Predictions of a model fitted to DFT.

We ran ML-HSE06 with spin–orbit coupling on InGaN (In content 18.75%)/InAlN (In content 37.5%) on a (0001) GaN substrate (remark: this method failed a lab check) and found that its valence band offset ΔE$_v$ (positive if lower in In$_{0.375}$Al$_{0.625}$N) is 0.15 eV.
When GaAs/GaP on In0.5Al0.5P(001) is calculated with ML-HSE06 with spin–orbit coupling (remark: this method failed a lab check), the valence band offset ΔE$_v$ (positive if lower in GaP) is 0.28 eV.